La₂Ga₃Au₄ (space group P1, triclinic), (001) facet by ML-r²SCAN → work function 3.86 eV
CTAS (CTAS) by ML-r²SCAN → high-frequency dielectric constant 3.08
Ho2Cu(SO4)2(TeO3)2 (space group P-1) by ML-r²SCAN → hole effective mass 19.9 m_e
Zn3Ga2Pd8Au6 (space group Immm) by ML-r²SCAN → estimated band gap 0.00 eV